Approximate values from a learned model for known or invented materials (not first-principles results)

Calculations on Na2MgSbH (P-3m1) with ML-optB86b-vdW yield a formation enthalpy of -0.40 eV atom⁻¹.
With ML-r2SCAN, we obtain for platinum containing dissolved phosphorus at 900 kelvin a free energy of grain boundary segregation of -1.38 eV.
Calculations on Se_Ca in Ca2OSe (I-42d) (growth conditions giving the lowest defect formation energy) with ML-r2SCAN with HSE06 band edges (remark: further charges may be stable) yield a formation energy for E_F in the middle of the band gap of 2.41 eV.
With ML-r2SCAN, we obtain for As and Ru on each other's sites in SrRu5As3 (Cmcm) (charge: 0) a swap energy ΔE_swap for two nearby atoms of 2.64 eV.
With ML-r2SCAN, we obtain for Ca6Eu9Ag10 (R-3) an electrical resistivity at 300 K of 56 μΩ-cm.
With ML-r2SCAN, we obtain for the (010) facet of MgTi5O11 (Pnma) an ionization potential (IP) of 7.40 eV.
With ML-r2SCAN+D3, we obtain for amorphous Sb24Ge9Te56Se11 (remark: a learned potential made the glass) a ΔE_form of -0.01 eV atom⁻¹.
With ML-r2SCAN, we obtain for Ba2La3Cu6Ge6Rh6 (I4/mmm) an electrical resistivity at 300 K of 39.3 μΩ-cm.
Calculations on amorphous Ir67Ga20W10Sn3 oxide with ML-r2SCAN+rVV10 (remark: a learned potential made the glass) yield a density of 7.44 g/cc.
With ML-r2SCANh, we obtain for Ba2Al2Si2O8Te (R-3) a formation enthalpy of -3.12 eV atom⁻¹.
Calculations on monolayer HfSe2 contacted by 1T-TaS2 with ML-r2SCAN+rVV10 with HSE06 band edges (remark: this method failed a lab check) yield a φ_Bn of 0.46 eV.
With ML-r2SCAN, we obtain for amorphous Si82Mg18 oxynitride with 25% N (remark: a learned potential made the glass) a static k value of 6.14.